Values estimated by a neural network (not simulated directly)

In₃Se₃IF₂ (011) surface (space group P1) by ML-r2SCAN → ionization potential 6.61 eV
MgGaInO₄ (101̄) surface (space group P1̄) by ML-r2SCAN → ionization potential 6.26 eV
Li₂Sr₂ThS₅ (113̄) surface (space group C2/m) by ML-r2SCAN+rVV10 → ionization potential 5.23 eV
Au₄CdP₁₂ (011) surface (space group P2₁/c) by ML-r2SCAN → ionization potential 4.96 eV